Estimated by a model fitted to DFT

| Crystal | Theory | Remark | W_sep [J/m²] |
|---|---|---|---|
| tetragonal WSi2(001) with a cubic ZrC(100) overlayer | ML-r2SCAN+rVV10 | - | 4.3 |
| trigonal MgAl2C2(0001) with a cubic BAs(111)A overlayer | ML-r2SCAN+rVV10 | - | 2.1 |
| film of Pd(001) on Pd2Si(10−11) | ML-r2SCAN+rVV10 | this method has passed no lab check, and failed one on pairs that react | 3.5 |
| monoclinic Ni3Sn4(001) with a cubic RhSi(110) overlayer | ML-r2SCAN+rVV10 | - | 2.2 |
| tetragonal MoSi2(101) with a trigonal Co2AlSi2(11-20) overlayer | ML-r2SCAN+rVV10 | - | 3.3 |
| Pbam Ru5Si3(010) on Fm-3m NaF(100) | ML-r2SCAN+rVV10 | this method failed a lab check: work of separation | 0.5 |
| L12 NbIr3(100) with a cubic TaN(100) overlayer | ML-r2SCAN+rVV10 | - | 4.4 |
| trigonal BaZnO2(01-12) with a cubic LaSe(100) overlayer | ML-r2SCAN+rVV10 | this method failed a lab check: work of separation | 1.4 |
| cubic NaCl(100) with an α-Al(110) overlayer | ML-r2SCAN+rVV10 | this method failed a lab check: work of separation | 0.3 |
| η′-Cu6Sn5(110) with a tetragonal VNi3(112) overlayer | ML-r2SCAN+rVV10 | - | 3.1 |
| rhombohedral Fe2O3(0001) with a cubic NbO(100) overlayer | ML-r2SCAN+rVV10 | this method failed a lab check: work of separation | 2.6 |
| rhombohedral Ga3PO7(11-20) with a rhombohedral PdCoO2(0001) overlayer | ML-r2SCAN+rVV10 | this method failed a lab check: work of separation | 2.7 |